Surrogate-model predictions

We ran surrogate r2SCAN+rVV10 on P63/mmc MnAs(10-11) on P63/mmc Nb4AlC3(0001) and found that its work of separation is 3.4 J/m².

We ran surrogate r2SCAN+rVV10 on cubic Si(111) covered by wurtzite-stannite Cu2HgSiSe4(010) and found that its work of separation is 1.39 J/m².

We ran surrogate r2SCAN+rVV10 on cubic AgBr(100) covered by SiC(100) (F-43m) and found that its work of separation is 2 J/m².

We ran surrogate r2SCAN+rVV10 on monoclinic Sr2B2O5(100) covered by marcasite-type NiSb2(010) (remark: this method failed a lab check: work of separation) and found that its work of separation is 0.51 J/m².

We ran surrogate r2SCAN+rVV10 on hexagonal Sc5Ge3(0001) covered by trigonal Ta2C(0001) and found that its work of separation is 3.75 J/m².

We ran surrogate r2SCAN+rVV10 on rhombohedral RbTbSe2(10-14) covered by hexagonal YCu5(11-21) (remark: this method failed a lab check: work of separation) and found that its work of separation is 1.06 J/m².

We ran surrogate r2SCAN+rVV10 on full-Heusler Co2MnGe(100) covered by trigonal Co2AlSi2(01-11) and found that its work of separation is 4.24 J/m².

We ran surrogate r2SCAN+rVV10 on P4/mmm Sr2Nb5O9(001) on P63/mmc AuSn(10-11) and found that its work of separation is 1.22 J/m².